Estimates from a network trained on simulations for materials that may not exist (not simulated directly):

ML-r2SCAN meta-GGA predicts that the neutral V_O defect in Mg6Ti3C2O7 in P-3m1, no. 164 (μ_O at the O-rich limit) has a formation energy E_f of 6.4 eV.
ML-r2SCAN meta-GGA gives the neutral V_Cu defect in Cu2GeC2Se3 in P2, no. 3 (μ_Cu at the Cu-rich limit) a formation energy E_f of 0.1 eV.
ML-r2SCAN meta-GGA gives the neutral V_O defect in BeCoAlO4 in Pnma, no. 62 (μ_O at the O-rich limit) a formation energy E_f of 5.1 eV.
ML-r2SCAN meta-GGA predicts that the neutral V_In defect in Ba6Sr9LaIn5Rh in P4/mmm, no. 123 (μ_In at the In-rich limit) has a formation energy E_f of 1.5 eV.